Estimates, from a fitted model

Columns: ML-estimated highest optical phonon frequency [cm⁻¹]; ML-estimated hardness [GPa]
HoTeF: 315, 3.66
TbTl3TeSe2: 174, 1.22
Ca8Sr(BN2)6: 1748, 6.3
Gd2PbMgO6: 628, 7.3
Cs3NaCr2O8: 931, 2.08
Au6Cl10Co: 358, 0.93
Sr3Cd3As2S11: 412, 2.15
Ag2Ni(WO4)2: 902, 4.65
NbAg3O8 [I-42m]: 766, 5.5
Ce2ISi3 [Fddd]: 399, 4.46
KAuN2 [P4/mmm]: 1485, 1.65
NaDy2Br5: 206, 1.18
PBrC2: 1710, 2.40
Pb0.4Sn0.4In0.2Te0.95Al0.05: 105, 0.63
LaSi0.95NiSn0.05: 334, 5.2
TiAu0.99Al0.01: 250, 2.99
Cs3AgI4: 100, 0.308
Eu6SeO12: 660, 8.0
NdZrO4: 737, 10.2
K0.97Na0.03AuC2: 2036, 2.38
Ba3Fe2RuO9: 689, 8.1
Li2CoTl: 401, 1.25
InSb0.15As0.85: 221, 3.40
Pb2MgMoO6 [I4/m]: 837, 5.2